Machine-learning estimates for materials that may not exist (not simulated directly):

Within ML-HSE06, Mg4ZnCdSe2S4(001) surface (Pm) (from the bulk band edges) is found to have an IP of 6.92 eV.

Within ML-r²SCAN+rVV10, the (01-13) surface of NaLi3S2 (P-3m1) (from the bulk band edges) is found to have an IP of 4.91 eV.

CuHgAsS3(010) surface (Cc) (from the bulk band edges) was studied in ML-r2SCAN, where its IP equals 5.46 eV.

Within ML-r²SCAN+rVV10, AgIn2AsSe2(112) surface (I-4m2) (from the bulk band edges) is found to have an IP of 5.24 eV.

Within ML-HSE06, 1:2 ordered perovskite barium calcium tantalate(10-10) surface (from the bulk band edges) is found to have an IP of 5.10 eV.

SnMoO5(001) surface (C2/c) (from the bulk band edges) was studied in ML-r2SCAN, where its IP equals 8.64 eV.

PMoO4(101) surface (I4_1md) (from the bulk band edges) was studied in ML-r²SCAN+U, where its IP equals 5.46 eV.

Within ML-HSE06, Sr4Hf3O10(105) surface (I4/mmm) (from the bulk band edges) is found to have an IP of 5.54 eV.

Within ML-r2SCAN, ZnPdPt2O6(010) surface (Cmmm) (from the bulk band edges) is found to have an IP of 4.96 eV.

FeMnVO5(100) surface (P-1) (from the bulk band edges) was studied in ML-r²SCAN+U, where its IP equals 5.96 eV.

As2MoO8(150) surface (Cmm2) (from the bulk band edges) was studied in ML-r²SCAN+rVV10, where its IP equals 8.99 eV.

PrScSiO5(010) surface (P-1) (from the bulk band edges) was studied in ML-r2SCAN (remark: 4f levels left out), where its IP equals 7.19 eV.

LiLuO2(112) surface (I4_1/amd) (from the bulk band edges) was studied in ML-r2SCAN, where its IP equals 5.15 eV.

Within ML-r2SCAN, C4H4O4Pb(011) surface (P2_1/c) (from the bulk band edges) is found to have an IP of 6.28 eV.

The (001) surface of Ca4VO5 (I4/m) (from the bulk band edges) was studied in ML-r²SCAN+U, where its IP equals 2.15 eV.

PbFe2(AsO4)2(OH)2(001) surface (C2/m) (from the bulk band edges) was studied in ML-HSE06, where its IP equals 7.83 eV.

Within ML-HSE06, Y2AlCrO6(001) surface (P2_1/c) (from the bulk band edges) is found to have an IP of 5.53 eV.

LaNb3S6(0001) surface (P6_3/mcm) (from the bulk band edges) was studied in ML-HSE06, where its IP equals 2.15 eV.

Ba4Pd(SiN2)4F2(10-2) surface (P2_1/c) (from the bulk band edges) was studied in ML-HSE06, where its IP equals 3.44 eV.

Within ML-r²SCAN+U, manganese metasilicate(010) surface (C2/c) (from the bulk band edges) is found to have an IP of 5.98 eV.

Fe(SO3)F(001) surface (P2_1/c) (from the bulk band edges) was studied in ML-r²SCAN+U, where its IP equals 6.91 eV.

Within ML-r²SCAN+rVV10, C2H4N4O3S(110) surface (Cmc2_1) (from the bulk band edges) is found to have an IP of 6.87 eV.

Li3UN3(210) surface (Pm-3m) (from the bulk band edges) was studied in ML-HSE06, where its IP equals 3.79 eV.

CaInBO4(11-22) surface (P312) (from the bulk band edges) was studied in ML-r2SCAN, where its IP equals 6.52 eV.

beryllium nitride(11-23) surface (R-3c) (from the bulk band edges) was studied in ML-r2SCAN, where its IP equals 5.16 eV.

Within ML-HSE06, RaSnS2(010) surface (P2_1/c) (from the bulk band edges) is found to have an IP of 4.23 eV.

Within ML-r2SCAN, TlIn3Ga4N8(001) surface (P-4) (from the bulk band edges) is found to have an IP of 5.13 eV.

Na4Rh2O5(001) surface (P2_1/c) (from the bulk band edges) was studied in ML-HSE06, where its IP equals 2.82 eV.

tantalum oxynitride(11-3) surface (P2_1/c) (from the bulk band edges) was studied in ML-r2SCAN, where its IP equals 6.93 eV.

Ba3P2Te6(11-20) surface (R-3c) (from the bulk band edges) was studied in ML-HSE06, where its IP equals 4.36 eV.

Ac4N2Se3(101) surface (C2/c) (from the bulk band edges) was studied in ML-HSE06, where its IP equals 4.52 eV.

Within ML-r²SCAN+U, Ca3MnO4(100) surface (C2/m) (from the bulk band edges) is found to have an IP of 3.50 eV.